Estimated by a model fitted to DFT

YOF (space group R-3m), diffusing C interstitials in the 0 charge state, rhombohedral by ML-predicted r2SCAN => migration enthalpy 1.35 eV
BAs (space group F-43m), Hf migration by the interstitial mechanism, zinc-blende, charge +2 by ML-predicted r2SCAN => diffusion barrier 2.39 eV
cubic CeO2, Fe_Ce-Sr_Ce pair by ML-estimated HSE06 (remark: shallow levels aren't counted) => +1/0 thermodynamic level (from VBM) 0.75 eV
ZnTe, interstitial C atom carrying total charge 0, zinc-blende by estimated HSE06 => migration enthalpy 0.78 eV
rutile (TiO2), first-neighbour pair formed by a single Ga atom replacing Ti and the Br-on-O substitution by ML-estimated HSE06 (remark: shallow levels aren't counted) => ε(+2/0) above the valence band maximum 0.55 eV
ZrN (space group Fm-3m), rhenium hopping via vacancies, rock-salt, on Zr's site, paired with a vacancy of Zr by ML-predicted r2SCAN => long-range migration barrier 4.09 eV
polar orthorhombic HfO2, Ca in place of one Hf atom next to Zr replacing a Hf atom by ML-estimated HSE06 (remark: shallow levels aren't counted) => 0/-2 charge-state transition energy above the VBM 1.15 eV
crystalline InGaZnO4, with Ga and Zn ordered in rows, Li atom occupying a Ga site next to a K atom at an interstitial site by ML-estimated HSE06 => binding energy (Fermi level at mid-gap) 1.31 eV
hafnon, HfSiO4, complex of Re on the Si sublattice and substitutional Sr on the Si site at nearest-neighbour separation by ML-estimated HSE06 (remark: shallow levels aren't counted) => -1/-2 level, VBM-referenced 4.95 eV
Si2N2O (space group Cmc21), nearest-neighbor pair of a Ni_i interstitial and a Cr interstitial by surrogate HSE06 (remark: shallow levels aren't counted) => ε(-1/-2) above the valence band maximum 6.27 eV
fluorite CaF2, hafnium substituting for calcium paired with a hydrogen interstitial by estimated HSE06 (remark: shallow levels aren't counted) => transition level above valence band (0/-1) 8.71 eV
α-Al2O3, nearest-neighbor pair of Sn at an Al site and Cd replacing an Al atom by ML-predicted HSE06 (remark: shallow levels aren't counted) => +1/0 transition level relative to the CBM (downward) 7.55 eV
α-quartz SiO2, first-neighbour pair formed by an interstitial F atom and a single O vacancy by ML-estimated HSE06 => binding energy evaluated at mid-gap 1.92 eV
2H-MoS2, first-neighbour pair formed by a single Cr interstitial and one Mg atom in place of a host Mo atom by ML-HSE06 => binding energy (positive if they attract) (between neutral defects) 3.65 eV
ZrO2, diffusing Ta interstitials in charge state +1, tetragonal by ML-predicted HSE06 => long-range migration barrier 1.92 eV
zinc-blende AlAs, Pd on interstitial sites, q = 0 by ML-HSE06 => long-range migration barrier 0.49 eV